Properties predicted by machine learning for possibly hypothetical materials.

Calculations on SrCaCoO4 (P-1) with ML-r²SCAN+U yield a formation enthalpy of -2.29 eV atom⁻¹.
With ML-DFT (r2SCAN), we obtain for Ba17TbIn7Ag4 (R-3m) a formation enthalpy of -0.34 eV atom⁻¹.
Calculations on La2Ni4AgSb3 (P-4m2) with ML-DFT-PBEsol yield a formation enthalpy of -0.61 eV atom⁻¹.
Calculations on BaAg2NiF6 (P2_1/c) with ML-r²SCAN+U yield a formation enthalpy of -2.39 eV atom⁻¹.